| compound | functional | remark | electron barrier height [eV] |
|---|---|---|---|
| hexagonal Mg(10-10) on top of tetragonal Rb2HgO2(001) | ML-r²SCAN+rVV10 with HSE06 band edges | this method failed a lab check | 1.39 |
| orthorhombic Ga(111) on top of cubic KTaO3(100) | ML-r²SCAN+rVV10 with HSE06 band edges | this method failed a lab check | -0.13 |
| cubic TiRe(110) on top of cubic CsAu(110) | ML-r²SCAN+rVV10 with HSE06 band edges | this method failed a lab check | -0.16 |
| tetragonal TiAl(001) on top of cubic BAs(110) | ML-r²SCAN+rVV10 with HSE06 band edges | this method failed a lab check | 1.16 |